CdZn3O4 [P3m1] | ML-r²SCAN | electronic permittivity: 5.17
Mg2ZnPd4Pt [Pmma] | ML-r²SCAN | predicted band gap: 0.00 eV
InB3P4 [I-42m] | ML-r²SCAN | energy of formation: -0.18 eV per atom
amorphous germanium-tellurium-selenium (52 at.% Ge, 16 at.% Te and 32 at.% Se) | ML-r2SCAN+rVV10 (remark: a learned potential made the glass) | formation energy: -0.04 eV/atom
In2AsP–La0.8Ti0.2O1.6 interface | ML-r2SCAN with hybrid band edges (remark: a learned potential made the glass; this method failed a lab check) | electron barrier: 3.00 eV
CaCd4O5 (310) [I4/m] | ML-r²SCAN | ionization potential: 4.73 eV
Rh4Pt4In [I4/mmm] | ML-r²SCAN | bulk modulus: 242 GPa
Cu3Ga3S4Se2 [Pm], Cd_Cu center, defect formation energy minimized over growth conditions | ML-r2SCAN+rVV10 with HSE06 band edges (remark: further charges may be stable) | formation energy with Fermi level in mid gap: 0.61 eV
Au in Al at 400 K | ML-r²SCAN | free energy of segregation to grain boundaries: -0.47 eV
TlNaHfTe3 [Pnma] | ML-r2SCAN+rVV10 | mean lattice thermal conductivity with one isotope of each element at 300 K by the Boltzmann equation in r2SCAN: 0.49 W/(m K)
CuAlSn2As4 [P-1] | ML-r²SCAN (remark: without LO-TO splitting) | top optical phonon: 349 cm⁻¹
InGaP (31.25% In)/InGaAs (62.5% In), coherently strained to (001)-oriented InP | ML-HSE06 with spin–orbit coupling (remark: this method failed a lab check) | hole barrier from the first layer into the second: -0.19 eV